Approximate values: calculated results with some random noise added.

Density functional theory with approximate DFT-HSE06 puts the pair binding energy for neutral defects (> 0 is attractive) for the Li–Be complex (Li_Ga–Beᵢ) in alpha-GaN (remark: Li_Ga–Be_i(0) can rearrange into a lower defect; Li_Ga–Be_i(0) is lower with its parts further apart; Li_Ga–Be_i can rearrange into a lower defect) at about 8.07 eV.
Applied to sample 11 of the contact of amorphous Ti₀.₅₀Si₀.₅₀ on silicon with Si replaced by Ga at plane 4, site 1 (4 Si neighbours), approximate r2SCAN (VASP, relaxed) gives the E_seg relative to the bulk as about -1.02 eV.
Note that the approximate DFT-HSE06 partition energy ΔE (in Si − in Si₀.₇₅Ge₀.₂₅) for Br in an interfacial interstitial site of the Si-on-Si₀.₇₅Ge₀.₂₅(001) heterostructure (at a coverage of 1.66 × 10¹⁴ atoms cm⁻²) (remark: the alloy is an ordered stand-in) is 0.00 eV.
The approximate r2SCAN (VASP, relaxed) data give the electron SBH shift for the S_Si impurity at film site 3 in wide sample 8 of the Si/a-Ti₀.₅₀Si₀.₅₀ interface (local coordination 6 Ti + 1 Si) as -0.01 eV.
If approximate DFT-r2SCAN is used for Ni migration by the interstitial mechanism in AlN (P63mc, wurtzite, charge 0), the resulting upper limit of the migration energy for three-dimensional diffusion is 1.68 eV.
